Estimated by a model fitted to DFT

{"compound": "theta-Al2O3", "space_group": "C2/m", "system": "Sr at a site normally held by Al in the first coordination shell of the O vacancy", "method": "ML-HSE06", "binding energy (positive if they attract) (Sr_Al(0) + v_O(+2) → Sr_Al–v_O(+2)) [eV]": 1.84}
{"compound": "quartz-type GeO2", "system": "complex of a Zr_Ge substitution and interstitial cobalt", "method": "ML-HSE06", "Fermi-level-dependent binding energy at mid-gap [eV]": 0.23}
{"compound": "α-quartz SiO2", "space_group": "P3221", "system": "Y on Si's site next to interstitial F", "method": "ML-predicted HSE06", "association energy for Y_Si(0) + F_i(+1) → Y_Si–F_i(+1) [eV]": 1.87}
{"compound": "C", "space_group": "Fd-3m", "system": "As on C's site next to interstitial K", "method": "surrogate HSE06", "binding energy (positive if they attract) (Fermi level at the valence band's top) [eV]": -1.36}